Values estimated by a neural network for real and hypothetical materials (not simulated directly).

ML-RPBE predicts that VZrN(001) surface (P4/nmm, tetragonal) has an adsorption energy of CO by RPBE of -0.5 eV.

an ML model of the study of adsorption in HSE06+D4 (starting from r2SCAN's structures) predicts that InPtSc(101) surface (Pnma, orthorhombic) has an adsorption energy of S by HSE06+D4 of -2.4 eV.

an ML model of the study of adsorption in HSE06 (starting from r2SCAN's structures) predicts that FeMgSi₂O₆(101) surface (C2/c, monoclinic) has an adsorption energy of OH by HSE06 of -0.4 eV.

ML-r²SCAN gives AuCu₃Pd₂(111) surface (P4/mmm, tetragonal) an adsorption energy of OH by r2SCAN of 0.1 eV.

an ML model of the study of adsorption in HSE06+D4 (starting from r2SCAN+rVV10's structures) gives the (110) surface of SrCuS2 (Cmcm) an adsorption energy of CO by HSE06+D4 of -0.5 eV.

ML-RPBE predicts that Ir₇Ga₃(112̄) surface (C2/m, monoclinic) has an adsorption energy of CH3 by RPBE of 0.7 eV.

ML-r²SCAN gives Ag₅Cr₃(001) surface (Cmmm, orthorhombic) an adsorption energy of H by r2SCAN of 0.0 eV.

ML-BEEF-vdW, on RPBE's structures gives Fe₄Ta₃(010) surface (Pmmm, orthorhombic) an adsorption energy of O by BEEF-vdW of -2.3 eV.

an ML model of the study of adsorption in HSE06+D4 (starting from r2SCAN's structures) predicts that Mo₆FeCa₂Sr₆O₂₁(101̄) surface (P1̄, triclinic) has an adsorption energy of CO by HSE06+D4 of -1.7 eV.

ML-RPBE gives PtSb(0001) surface (P6/mmm, hexagonal) an adsorption energy of CO by RPBE of -0.5 eV.

an ML model of the study of adsorption in HSE06 (starting from r2SCAN's structures) gives ReWVB₆(011̄11) surface (R3̄m, rhombohedral) an adsorption energy of H by HSE06 of -0.9 eV.

an ML model of the study of adsorption in HSE06 (starting from r2SCAN's structures) predicts that Sn₄NiLi₄Te₁₂(001) surface (C2/m, monoclinic) has an adsorption energy of H by HSE06 of 0.0 eV.

an ML model of the study of adsorption in HSE06 (starting from r2SCAN's structures) gives SnPdRh₂(211) surface (Fm3̄m, cubic) an adsorption energy of O by HSE06 of 0.8 eV.

ML-r²SCAN gives Ir₁₃F₃(111) surface (Amm2, orthorhombic) an adsorption energy of CO by r2SCAN of -2.1 eV.

an ML model of the study of adsorption in HSE06 (starting from r2SCAN's structures) gives Zr₆N₅(21̄1̄1) surface (P3₁12, trigonal) an adsorption energy of H by HSE06 of -0.9 eV.

an ML model of the study of adsorption in HSE06+D4 (starting from r2SCAN's structures) predicts that Zn₃RhZr₂(022̄1) surface (R3̄m, rhombohedral) has an adsorption energy of N by HSE06+D4 of -2.2 eV.

an ML model of the study of adsorption in HSE06 (starting from r2SCAN's structures) gives Yb₂O₂Se(112̄0) surface (P3̄m1, trigonal) an adsorption energy of CO by HSE06 of -0.7 eV.

ML-RPBE gives Mo₂HfO₆(001) surface (C2/m, monoclinic) an adsorption energy of CO by RPBE of -0.7 eV.

ML-RPBE gives the (001) surface of AlTiO3 (C2) an adsorption energy of O by RPBE of -1.3 eV.

an ML model of the study of adsorption in HSE06+D4 (starting from r2SCAN's structures) predicts that CrMn₂Sb(001) surface (P4/nmm, tetragonal) has an adsorption energy of O by HSE06+D4 of 0.7 eV.

ML-r²SCAN gives SrPd₆La(201) surface (P4/mmm, tetragonal) an adsorption energy of S by r2SCAN of -2.3 eV.

ML-RPBE predicts that PbFe₃Si₂(202̄1) surface (P6/mmm, hexagonal) has an adsorption energy of N by RPBE of -0.3 eV.

ML-RPBE predicts that the (331) surface of Pd3S4 (Fd-3m) has an adsorption energy of OH by RPBE of 0.7 eV.

ML-r²SCAN gives the (110) surface of ZrPb2B2 (I4/mmm) an adsorption energy of F by r2SCAN of -1.6 eV.

ML-RPBE predicts that Ta₂Mn(210) surface (Pnma, orthorhombic) has an adsorption energy of N by RPBE of -2.2 eV.

an ML model of the study of adsorption in HSE06+D4 (starting from r2SCAN's structures) predicts that Ti₂Ga₂O₇(001) surface (P2₁/c, monoclinic) has an adsorption energy of F by HSE06+D4 of 1.4 eV.

ML-RPBE gives SnPtRhSc(114) surface (I4̄m2, tetragonal) an adsorption energy of H by RPBE of -0.4 eV.

ML-r²SCAN predicts that ZnHf₂As(150) surface (Cmcm, orthorhombic) has an adsorption energy of F by r2SCAN of -2.3 eV.

ML-r²SCAN predicts that Zn₃Y₄Li(411) surface (I4/mmm, tetragonal) has an adsorption energy of H by r2SCAN of -1.0 eV.

ML-r²SCAN gives La₄Pm₃Li₄(011) surface (Immm, orthorhombic) an adsorption energy of OH by r2SCAN of -2.6 eV.

ML-r²SCAN gives Al₅GaZr₂(100) surface (Pbam, orthorhombic) an adsorption energy of OH by r2SCAN of -1.3 eV.

an ML model of the study of adsorption in HSE06 (starting from r2SCAN's structures) predicts that InLa₃O₆(0001) surface (R3̄, rhombohedral) has an adsorption energy of H by HSE06 of -0.1 eV.